These calculated values have been blurred a little, so none is exact.

Using approximate DFT-r2SCAN, we find that the segregation energy (from the interior of Si) for GaP on Si(001) with As incorporated on Si sites at the interface (0.84×10¹⁴ per cm²) is about -0.13 eV.
Note that the approximate DFT-HSE06 metastable transition level below conduction band (-1/-2) for a H interstitial paired with a substitutional As impurity at the Si site in alpha-quartz SiO2 is about 0.99 eV.
Property: hole barrier from the first layer into the second; system: the GaP/AlP heterojunction grown on AlP0.9375Sb0.0625(001); approximate HSE06 + spin-orbit coupling value: about 0.69 eV.
With approximate r2SCAN+rVV10 with HSE06 band edges, the conduction offset (film less substrate) for P-421m AgYTe2(100) on P2/c GdTaO4(11-1) (remark: 4f levels left out) is about -1.1 eV.
If you need the migration barrier (along [0 1 0]) for Zn_i diffusion in θ-Al2O3 (charge state +2), approximate DFT-r2SCAN gives about 0.8 eV.
The segregation energy from the bulk that approximate r2SCAN (VASP, relaxed) assigns to In for Si in plane 2 (site 4, with 1 Ti and 4 Si as neighbours) at a contact of amorphous Ti0.50Si0.50 on Si, sample 4 is -0.9 eV.
What does approximate r2SCAN+rVV10 with HSE06 band edges give for the conduction offset (film less substrate) of the HgCdTe2 (100) [zincblende (110)]/BaAu2O4 (112) heterojunction? -1.50 eV.
For the transition level above valence band (0/-1) for a substitutional Li impurity at the Al site in alpha-Al2O3, the approximate DFT-HSE06 value is about 1.5 eV.
At the approximate r2SCAN+rVV10 level, the unrelaxed work of separation for GaTe monolayer on an Ir (111) electrode is 1.35 J/m².
In approximate DFT-HSE06, the transition level below conduction band (+2/+1) associated with a Si-on-Hf antisite defect paired with a substitutional F impurity at the O site in zircon-type HfSiO4 is 6.73 eV.
Our approximate DFT-HSE06 estimate of the shift of the band offsets (Si less Si0.75Ge0.25) for interstitial oxygen at the interface of silicon grown on (001)-oriented Si0.75Ge0.25 (1.66×10¹⁴ per cm²) (remark: the alloy is an ordered stand-in; a nearly equal site gives another shift) is about -0.08 eV.
Note on Pd migration by the vacancy mechanism in Pt (Fm-3m, fcc, on Pt's site, paired with a vacancy of Pt): activation energy of diffusion with approximate DFT-r2SCAN is 2.44 eV.
The approximate r2SCAN (Ansatz, on a learned potential's structure, mesh ang: 24, spin orbit: True) prediction for the segregation energy per defect of a Σ3(112) grain boundary in W with Si for its roomy atom is -0.60 eV.
Applied to Ir3Ge7 (100) on LiBr (100) (remark: this method failed a lab check: a barrier's change between two metals on one substrate), approximate r2SCAN+rVV10 with HSE06 band edges gives the electron barrier as about 2.5 eV.
In the case of Si_i diffusion in α-quartz GeO2 (charge state +4) (remark: The lowest form's or the saddle's largest moves, in the smaller cell and then in HSE06, add up to over 0.8 Å, so HSE06's value is less sure), the upper bound on the migration barrier (in all three dimensions) from approximate DFT-r2SCAN is about 1.6 eV.
The approximate DFT-HSE06 number for the metastable transition level below conduction band (+1/0) of O vacancy in ZrSiO4 (I41/amd) is 3.5 eV.
The approximate DFT-HSE06 data give the energy relative to the main interface site (in place of Ge, in the interior of Si0.5Ge0.5) for P in place of Ge or Si at the interface of Si0.5Ge0.5 on Ge(001) (1.55×10¹⁴ per cm²) (remark: the alloy is an ordered stand-in) as -0.1 eV.
